ML-r2SCAN+rVV10 predicts that Ni(NH3)2C2O4 [Cm] has a formation energy from the elements of -0.7 eV per atom.
ML-r2SCAN gives Cd4FePd2W2 [I4/mmm] a formation energy from the elements of 0.0 eV per atom.
ML-r2SCAN+U gives LuNiO3 [Imma] a formation energy from the elements of -2.4 eV per atom.
ML-r2SCAN predicts that Sr3AlHO4 [I4/mcm] has a formation energy from the elements of -2.8 eV per atom.